ML estimates for materials that may not exist

1. BaZr₃ZnBiPt (space group I4/mmm): ML-DFT-PBEsol resistivity at 300 K 63 μΩ cm
2. hexagonal PtSb (101̄1) deposited on cubic Y₂O₃ (110): ML-r2SCAN+rVV10 with HSE06 band edges (remark: this method failed a lab check) electron barrier 2.54 eV
3. InGaAs (31.25% In)/Al₀.₆₂₅Ga₀.₃₇₅As₀.₈₇₅Sb₀.₁₂₅ on GaAs(001): ML-HSE06 + spin-orbit coupling (remark: this method failed a lab check) electron barrier from the first layer into the second 0.56 eV
4. KCuSc₂S₄ (space group P2₁/m): ML-DFT-HSE06 electronic permittivity 5.81
5. F-43m ZnTe(110) on I-43m Li3NbO4(100): ML-r2SCAN+rVV10 with HSE06 band edges valence offset (film less substrate) 2.68 eV
6. LiNbSeS (space group Cm): ML-DFT-r2SCAN formation energy -1.35 eV per atom
7. LaOs₂ on AlGaN₂ (101̄0): ML-DFT-r2SCAN interface energy 0.61 J/m²
8. orthorhombic Sr₂SnS₄ (100) covered by tetragonal AgAlSe₂ (101), coincidence cell 2: ML-r2SCAN+rVV10 (remark: this method failed a lab check) work of separation 0.70 J/m²
9. Li2In2AlGe2As (space group Cc): ML-DFT-HSE06 predicted band gap 0.87 eV
10. amorphous 94HfO₂–6SrO (mol%): ML-r2SCAN with HSE06's shift (remark: a learned potential made the glass; this method failed a lab check) predicted Tauc gap 5.49 eV
11. amorphous H30C48B22 at 2.288 g/cm³: ML-r2SCAN+rVV10 (remark: a learned potential made the glass) Young's modulus 284 GPa
12. InAlN (18.75% In)/In₀.₁₈₇₅Al₀.₅₆₂₅Ga₀.₂₅N on AlN(0001): ML-HSE06 + spin-orbit coupling (remark: this method failed a lab check) hole barrier from the first layer into the second -0.18 eV